Machine-learning estimates, not calculations

When the As-on-O substitution next to Ga at a site normally held by Zn in B4 ZnO is calculated with ML-predicted HSE06 (remark: shallow levels aren't counted), the +2/+1 thermodynamic level (from VBM) is 0.27 eV.
When a complex of chlorine substituting for oxygen and gallium replacing a tin atom in rutile SnO2 (P42/mnm) is calculated with ML-estimated HSE06 (remark: shallow levels aren't counted), the thermodynamic +1/0 level above the valence band is 0.62 eV.
When C on Al's site next to interstitial C in α-Al2O3 is calculated with surrogate HSE06 (remark: shallow levels aren't counted), the transition level for +3/+2 relative to the VBM is 2.63 eV.
When a complex of the K interstitial and substitutional C on the O site at nearest-neighbour separation in β-Ga2O3 is calculated with estimated HSE06 (remark: shallow levels aren't counted), the +5/+3 level, VBM-referenced is 1.87 eV.
We ran ML-estimated HSE06 on Cl on As's site next to S on As's site in zinc-blende AlAs (remark: shallow levels aren't counted) and found that its location of ε(+1/-1) above the valence band edge is 2.06 eV.
We ran ML-HSE06 on the B_N-Ta_B pair in h-BN (remark: shallow levels aren't counted) and found that its E(-1/-2) − E_VBM is 5.32 eV.
When a nearest-neighbor pair of a Cu atom at an interstitial site and S on the C site in cubic diamond (C) is calculated with estimated HSE06 (remark: shallow levels aren't counted), the transition level above valence band (+3/+2) is 0.48 eV.
We ran ML-estimated HSE06 on the Ni_i-Sb_i pair in cubic GaSb (remark: shallow levels aren't counted) and found that its thermodynamic charge transition level (0/-1) from the valence band is 0.55 eV.
When the Ge_W-Na_W pair in bulk 2H-WSe2 is calculated with ML-HSE06 (remark: shallow levels aren't counted), the ε(0/-1) − E_V is 0.33 eV.
We ran surrogate HSE06 on a Co interstitial beside a Ga_Mg substitution in MgO (Fm-3m) (remark: shallow levels aren't counted) and found that its ε(+2/+1) − E_V is 4.78 eV.
When Al on Si's site next to I on O's site in α-quartz SiO2 (P3221) is calculated with ML-HSE06 (remark: shallow levels aren't counted), the (+1/0) level measured from the valence band maximum is 1.87 eV.
When the complex formed by interstitial vanadium and interstitial Li in wurtzite GaN is calculated with surrogate HSE06 hybrid DFT (remark: shallow levels aren't counted), the (4+/3+) CTL above the VBM is 0.84 eV.
When Ag on Hf's site next to interstitial F in HfZrO4 (Pc) (an ordered alloy) is calculated with estimated HSE06 (remark: shallow levels aren't counted), the +1/0 charge-state transition energy above the VBM is 0.47 eV.
When a N_i interstitial next to a Ni atom at an interstitial site in monoclinic HfO2 (P21/c) is calculated with ML-estimated HSE06 (remark: shallow levels aren't counted), the thermodynamic charge transition level (0/-1) from the valence band is 3.36 eV.
We ran ML-predicted HSE06 on F on C's site next to P on Si's site in 3C-SiC (F-43m) (remark: shallow levels aren't counted) and found that its transition level above valence band (+2/+1) is 1.84 eV.
We ran ML-estimated HSE06 on substitutional Si on the O site directly beside one Ga atom in place of a host La atom in A-La2O3 (remark: shallow levels aren't counted) and found that its transition level above valence band (-1/-2) is 3.69 eV.